Formula & Symmetry & System & Theory & Remark & E$_{vac}$ − E$_{VBM}$ [eV] \\
\hline
CsSnIrS$_{4}$ (101) surface & Imma & from the bulk band edges & ML-DFT-r2SCAN & - & 3.93 \\
Rb$_{3}$(HSeO$_{4}$)(SeO$_{4}$) & P2$_{1}$/m & (001)-oriented surface, from the bulk band edges & ML-DFT-r2SCAN & - & 6.29 \\
ZrO2 & P3121 & (10-11) surface, from the bulk band edges & ML-DFT-HSE06 & - & 8.66 \\
calcium titanium oxide (CaTiO$_{3}$) & P6/m & (32$\bar{5}$0)-oriented surface, from the bulk band edges & ML-DFT-HSE06 & - & 7.63 \\
Mg$_{3}$Hg$_{4}$Te$_{7}$ (11$\bar{1}$) surface & P2$_{1}$/c & from the bulk band edges & ML-DFT-HSE06 & - & 5.65 \\
Tl$_{2}$NCl$_{3}$ (100) surface & Pbcn & from the bulk band edges & ML-DFT-r2SCAN & - & 6.47 \\
cobalt arsenic sulfide (CoAsS) & Pmn2$_{1}$ & (010)-oriented surface, from the bulk band edges & ML-r²SCAN+rVV10 & - & 5.30 \\
BTaO$_{4}$ (110) surface & Cmc2$_{1}$ & from the bulk band edges & ML-DFT-HSE06 & - & 8.50 \\
Ca$_{3}$AlN$_{3}$ (010) surface & P2$_{1}$/c & from the bulk band edges & ML-DFT-HSE06 & - & 3.47 \\
Si$_{17}$C$_{18}$ (10$\bar{1}$1) surface & R3 & from the bulk band edges & ML-DFT-r2SCAN & - & 5.96 \\
CsSc$_{2}$AgS$_{4}$ (010) surface & Cmcm & from the bulk band edges & ML-DFT-r2SCAN & - & 2.33 \\
Gd2Si2O7 & P21/m & (103) surface, from the bulk band edges & ML-DFT-r2SCAN & - & 7.52 \\
CSeO & P21/m & (113) surface, from the bulk band edges & ML-DFT-HSE06 & - & 6.59 \\
K4AgAuP2 & C2/m & (10-1) surface, from the bulk band edges & ML-DFT-r2SCAN & - & 2.19 \\
SrAgSeCl (102) surface & P4/nmm & from the bulk band edges & ML-DFT-r2SCAN & - & 4.71 \\
BaLaZrN3 & P21/m & (100) surface, from the bulk band edges & ML-DFT-HSE06 & - & 2.24 \\
KEu(B$_{2}$O$_{4}$)(SO$_{3}$)·3H$_{2}$O (001) surface & P$\bar{1}$ & from the bulk band edges & ML-r²SCAN+rVV10 & - & 6.16 \\
Be$_{7}$C$_{2}$N$_{2}$ (02$\bar{2}$1) surface & R3m & from the bulk band edges & ML-DFT-HSE06 & - & 4.15 \\
Tm$_{2}$GeTe$_{4}$ (120) surface & Pnma & from the bulk band edges & ML-r²SCAN+rVV10 & 4f levels left out & 5.24 \\
C6H6PbN10O2S(010) slab & P-1 & from the bulk band edges & ML-r²SCAN+rVV10 & - & 6.01 \\
Mo$_{3}$H$_{8}$O$_{3}$F$_{4}$ (010) surface & Cc & from the bulk band edges & ML-DFT-r2SCAN & - & 5.21 \\
NaNi$_{2}$Pd$_{2}$F$_{11}$ (011) surface & P1 & from the bulk band edges & ML-r²SCAN+U & - & 8.15 \\
strontium molybdate (SrMoO$_{4}$) & P2 & (001)-oriented surface, from the bulk band edges & ML-DFT-r2SCAN & - & 7.69 \\
C10H8ClMnN3O2 & P-1 & (100) surface, from the bulk band edges & ML-r²SCAN+rVV10 & - & 4.63 \\